formula; symmetry; case; method; remark; result
Ta3Cr electrode on a-HfSiO4; -; -; ML-r2SCAN meta-GGA; a learned potential made the glass; work per unit area to separate the interface without relaxation 2.21 J/m2
In0.875Al0.0625Ga0.0625As/ZnTe0.375Se0.625 heterostructure, (001) orientation, at the in-plane lattice constant of InP; -; -; ML-HSE06 + spin-orbit coupling; this method failed a lab check; conduction band offset of ZnSe0.625Te0.375 with respect to In0.875Al0.0625Ga0.0625As 0.88 eV
film of Rh(110) (Fm-3m) on LaFeO3(100) (Pnma); -; -; ML-r²SCAN+rVV10 with HSE06 band edges; this method failed a lab check; Schottky barrier Φn 1.67 eV
bilayer TaPdCl5; -; -; ML-r²SCAN+rVV10; this method failed a lab check; W_sep 0.207 J/m2
InSb0.125As0.875/Al0.875In0.125As heterostructure, (001) orientation, at the in-plane lattice constant of GaSb; -; -; ML-HSE06 + spin-orbit coupling; this method failed a lab check; conduction band offset of In0.125Al0.875As with respect to InAs0.875Sb0.125 0.88 eV
Al0.5In0.5As/Ga0.25In0.75As heterostructure, (110) orientation, at the in-plane lattice constant of AlP0.625Sb0.375; -; -; ML-HSE06 + spin-orbit coupling; this method failed a lab check; valence band offset of In0.5Al0.5As with respect to In0.75Ga0.25As -0.38 eV
LiAlInS4; I-4; Ho on In's site, in the growth that favours it most; ML-r²SCAN with HSE06 band edges; further charges may be stable; defect formation energy at mid-gap 1.04 eV
AlSiSe3; P-31m, trigonal; vacancy-mediated Se self-diffusion, ion charge: -2, path: the easiest; ML-r²SCAN+rVV10 on a learned potential's paths; -; migration barrier 1.50 eV
amorphous Si54Mg37B9 oxynitride with 31% N; -; -; ML-r2SCAN meta-GGA; a learned potential made the glass; static dielectric constant ε0 7.6
Ag8SiTe3F6; Pm-3m; -; ML-HSE06 hybrid DFT; -; predicted band gap 1.36 eV
film of Ti2O3(0001) (R-3c) on Ba4Ta2O9(0001) (P63/m); -; -; ML-r²SCAN+rVV10 with HSE06 band edges; this method failed a lab check; Schottky barrier Φn 1.52 eV
Y2Pt5Cu12; R-3m; -; ML-r2SCAN meta-GGA; -; predicted band gap 0.00 eV
Cu(001)/Mo5Si3(101) stack; -; -; ML-r²SCAN+rVV10; this method failed a lab check; ideal work of separation 3.55 J/m2
bilayer CuSiTe3; -; -; ML-r²SCAN+rVV10; this method failed a lab check; W_sep 0.310 J/m2
Tl15Sb2As3Se20; P-1; -; ML-r²SCAN+rVV10; -; shear modulus μ 9.7 GPa
Si0.09375Ge0.90625/Al0.5Ga0.5P on GaAs(110); -; -; ML-HSE06 + spin-orbit coupling; this method failed a lab check; conduction band offset of Al0.5Ga0.5P with respect to Si0.09375Ge0.90625 0.01 eV
PbO; P212121, orthorhombic; -; ML-r²SCANh; -; ε(0) 23.0
MgKRbCl4; Pmc21, orthorhombic; -; ML-r2SCAN meta-GGA; -; average lattice thermal conductivity κL at 300 K without isotope scattering (Boltzmann transport equation, r2SCAN) 0.75 W/(m K)
Sr5Sb3F; I4/mcm, tetragonal; -; ML-r²SCAN+rVV10; without LO-TO splitting; ω_max(Γ) 274 cm⁻¹
MgMo electrode on a-HfO2; -; -; ML-r2SCAN meta-GGA; "a learned potential made the glass; this method failed a lab check"; WF_eff 3.32 eV
Cs2Ga4Te3Ru4O6; P21/c; at 300 K; ML-r²SCAN+rVV10; -; lattice thermal conductivity κl in the absence of isotopic disorder 2.03 W/(m K)
In2CaF8; P21/c, monoclinic; -; ML-r2SCAN meta-GGA; -; high-frequency dielectric constant 2.24
Fe13Ir3; Ia-3d; (110) surface; ML-r2SCAN meta-GGA; -; vacuum work function 4.72 eV
ZrSe2; P-3m1, trigonal; I at the Se position (I(Se)); ML-r²SCAN+rVV10 with HSE06 band edges; further charges may be stable; transition level ε(1+/0) measured from the VBM 0.94 eV